# Properties predicted by machine learning for possibly hypothetical materials (not simulated directly)

With ML-r2SCAN+rVV10 with HSE06 band edges, we obtain for the Ca2PI(0001) (R-3m)/DyCl3(001) (Cmcm) interface (remark: 4f levels left out) a valence offset (film less substrate) of 3.22 eV.

With ML-r2SCAN+rVV10, we obtain for rhombohedral Sr3Bi2Se6 (space group R-3m) a shear modulus of 23.0 GPa.

With ML-r2SCAN+rVV10, we obtain for the (100) facet of tetragonal Ce4Ge2Bi (space group I-42d) a work function of 3.12 eV.

With ML-r²SCAN, we obtain for Sr in dilute solid solution in fcc Cu a heat of solution from its element of 2.96 eV.

With ML-r²SCAN, we obtain for Ba2FeAl3O8 (space group P21) an estimated band gap of 2.74 eV.

With ML-r²SCAN, we obtain for the (100) facet of tetragonal Fe6Co5 (space group I4/mmm) a work function of 4.47 eV.

Calculations on glassy Te0.81Sr0.19O1.576N0.156 with an ML model of a learned potential yield a density of 4.68 g/cm³.

Calculations on the interface of BiScO3 with LaAlO3, (001) orientation, at the in-plane lattice constant of LaAlO3 with an ML model of a dielectric-dependent hybrid+SOC (remark: this method failed a lab check) yield a hole barrier from the first layer into the second of 1.26 eV.